Estimated by a model fitted to DFT

Fm-3m Rh(100) on P-31m Ta2N(0001) / ML-estimated r2SCAN+rVV10 / work of separation 6.99 J/m²
Fm-3m Ca(110) on Immm LiC(011) / ML-estimated r2SCAN+rVV10 (remark: this method failed a lab check: work of separation) / work of separation 0.85 J/m²
cubic V3Sb(111) on a trigonal La2O3(0001) substrate / ML-estimated r2SCAN+rVV10 (remark: this method failed a lab check: work of separation) / work of separation 2.63 J/m²
Fddd TiGe2(010) on Pnnm FeAs2(101) / ML-estimated r2SCAN+rVV10 (remark: this method failed a lab check: work of separation) / work of separation 2.17 J/m²